Estimates, from a fitted model

ML-estimated volume per atom [Å³ per atom]
RbAl6H4O2F6 = 12.65
K<sub>2</sub>NiTeO<sub>4</sub> = 17.30
PbSeCl<sub>3</sub> = 27.6
Ca3Sc3Si2SbO14 = 12.49
Ga<sub>5</sub>Sn<sub>16</sub>Cu<sub>10</sub> = 20.0
TlBF<sub>6</sub> = 13.74
Er<sub>2</sub>Ni<sub>3</sub>H<sub>2</sub>O<sub>5</sub> = 10.35
SrPdIr<sub>0.97</sub>Re<sub>0.03</sub>O<sub>6</sub> (P-31c, trigonal) = 13.84
LiPd<sub>4</sub>Ru = 14.12
MoH6C2Cr2NO = 8.89
SrNiAs2O7 = 13.11
SrCu<sub>2</sub>Si<sub>2</sub>O<sub>7</sub> = 12.58
HfTe<sub>0.8</sub>Se<sub>1.2</sub>Cl<sub>12</sub> = 28.5
LaAgSn = 26.3
CoH<sub>8</sub>C<sub>2</sub>Cl<sub>2</sub>O<sub>2</sub> = 10.73
Cd2.31Al0.69O4 = 12.82
CsSi3 = 28.7
Sn<sub>2</sub>Se<sub>3</sub> = 26.1
NdCo2O5 = 11.47
LiRh<sub>3</sub> = 13.38
Ti<sub>1.6</sub>Zr<sub>0.4</sub>SnC = 15.29
RbSnS<sub>3</sub>F<sub>21</sub> = 14.93
LiVCu0.85Sr0.15O4 = 10.73
Ba<sub>13</sub>Al<sub>15</sub>Os<sub>2</sub> = 30.4
Cs<sub>3</sub>Nd<sub>3</sub>P<sub>4</sub>S<sub>16</sub> = 27.1
Co<sub>2</sub>PtIr = 13.00
GdH<sub>2</sub>BrO<sub>2</sub> = 13.12
NdPd2As2 = 18.44
Mg<sub>4</sub>Nb<sub>6</sub>TeN<sub>12</sub> = 12.47
V<sub>0.8</sub>Co<sub>1.2</sub>O<sub>3</sub> (C2/c, monoclinic) = 10.97
Mn(CoSe2)2 = 17.59
Rb2KPrCl6 = 34.2